These calculated values have been blurred a little, so none is exact.

The table lists the approximate DFT-r2SCAN free energy of segregation to grain boundaries for Cu alloyed with C (T = 700 K) as about -0.75 eV.
Next is Sn(100) on LaOCl(001) (matlockite structure) (remark: this method failed a lab check: a work of adhesion's change between two substrates), where approximate r2SCAN+rVV10 puts the work of separation at 0.1 J/m².
At the approximate r2SCAN+rVV10 with HSE06 band edges level, the hole barrier from the lower sheet into the upper for a Mo0.25W0.75S2/WTeSe heterobilayer (remark: this method failed a lab check: barrier for holes) is about 0.70 eV.
Note that the approximate DFT-r2SCAN migration barrier (along [0 0 1]) for Zr migration by the interstitial mechanism in SnO2 (P42/mnm, rutile, charge +4) is about 1.72 eV.
